Q: What does ML-DFT (r2SCAN) give for the Gd2Tl3Zn9(110) surface [Cmcm]?
A: The electron work function is 4.01 eV.

Q: What does ML-DFT (r2SCAN) give for the Zr3Ta4BiW7(011) surface [Imma]?
A: The electron work function is 3.75 eV.